Compound & Symmetry & Method & Effective mass of electrons [m_e] \\
\hline
CdLa₄P₄Se & #3 & ML-DFT-r2SCAN & 0.40 \\
Fr₇Rb₂Os₃Br₃F₁₈ & #2 & ML-DFT-r2SCAN & 39 \\
Ni3Sb2P2Se10O & P1 & ML-r2SCAN+rVV10 & 1.86 \\
Ba2Si5As8 & Pmn21 & ML-HSE06 with spin-orbit coupling where it matters, over all directions & 0.39 \\
RbHgSbSe3 & P21/c & ML-r2SCAN+rVV10 & 0.51 \\
NaNO₂ (sodium nitrite) & #5 & ML-r2SCAN+rVV10 & 6.8 \\
BaNd2NiO5 & Immm & ML-r2SCAN+U & 0.79 \\
KLu(SO4)2 & R32 & ML-DFT-r2SCAN & 0.62 \\
K₂AgBiCl₆ & #225 & ML-r2SCAN+rVV10 & 0.45 \\
monazite-type strontium chromate(VI) & - & ML-DFT-r2SCAN & 8.5 \\
Mg₂VNi₃Sb₃ & #9 & ML-DFT-r2SCAN & 1.99 \\
Y₂SCl₂F₂ & #2 & ML-DFT-r2SCAN & 1.42 \\
Cs4KVWO4F8 & Pmm2 & ML-DFT-r2SCAN & 19.2 \\
Pb₂MgNpS₈ & #65 & ML-r2SCAN+U & 3.8 \\
Zn4N2ClF & I-42m & ML-r2SCAN+rVV10 & 0.245 \\
HfZr2V6O12 & Pc & ML-r2SCAN+U & 5.6 \\